compound	symmetry	system	theory	surface energy [J/m²]
Bi₂NiFeTi₂(102) slab	I4̄2d	-	ML-DFT (r2SCAN)	1.4
RhSe2	Pa-3	(201) surface	ML-r2SCAN+rVV10	0.9
VSi₆Mo₄C(101̄4) slab	R3̄c	-	ML-DFT (r2SCAN)	2.2
CsSb₂I₃(201) slab	C2/m	-	ML-r2SCAN+rVV10	0.2
Sc₂CaSe₄(010) slab	Pnnm	-	ML-r2SCAN+rVV10	0.7
BiBaCs(0001) slab	P6₃mc	-	ML-DFT (r2SCAN)	0.2
Ti₂Se₃(112̄) slab	C2/m	-	ML-r2SCAN+rVV10	0.6
BiGePO₆(101̄1) slab	P312	-	ML-DFT (r2SCAN)	0.7
SnNa₈O₆(0001) slab	R3̄	-	ML-DFT (r2SCAN)	0.4
Ga₂Pd₂Y₇(113) slab	C2/m	-	ML-DFT (r2SCAN)	1.1
InLa₉Sb₂(001) slab	Imma	-	ML-DFT (PBEsol)	0.8
Ga₄VMn(110) slab	P4/mmm	-	ML-DFT (r2SCAN)	1.2
Ti4CoGa3	P4/mmm	(111) surface	ML-DFT (r2SCAN)	1.9
RuV3S6	P6322	(10-10) surface	ML-DFT (r2SCAN)	1.1
Al₂PdNi(331) slab	Fm3̄m	-	ML-DFT (r2SCAN)	1.7
Ga4Te	Fdd2	(010) surface	ML-DFT (r2SCAN)	0.3
Ni₄Pd₃Ca₂(100) slab	Fmmm	-	ML-DFT (r2SCAN)	1.5
In₂MoHf₃(011̄3) slab	P3̄m1	-	ML-DFT (r2SCAN)	1.8
Rh₃CoTi₄Ta₂₄(101̄2) slab	P6₃/mmc	-	ML-DFT (r2SCAN)	2.8
Sn2InRuO6	C2/m	(001) surface	ML-DFT (r2SCAN)	0.6
CuTi₄As₄(120) slab	I4/m	-	ML-DFT (r2SCAN)	1.0
Zn₁₅SrS₁₆(101) slab	Pc	-	ML-r2SCAN+rVV10	0.6
Cd₂BaSb₂(101) slab	Pnma	-	ML-DFT (PBEsol)	0.5
Nb₄CaO₁₁(0001) slab	P6₃22	-	ML-DFT (r2SCAN)	1.0